Surrogate-model predictions

crystal; case; functional; complex binding energy (positive means attraction) for EF at the CBM [eV]
gallium antimonide-I; complex formed by a silicon substitutional on antimony and an yttrium substitutional on gallium; ML-estimated HSE06; 0.13